Properties predicted by machine learning.

## Ti3Rh5 on Ge(110)
ML-r²SCAN with HSE06 band edges results
remark: this method failed a lab check
Schottky barrier to the conduction band: 0.56 eV

## NbCrN/ZnS (001) contact
ML-r²SCAN with HSE06 band edges results
remark: this method failed a lab check
Schottky barrier to the conduction band: 1.07 eV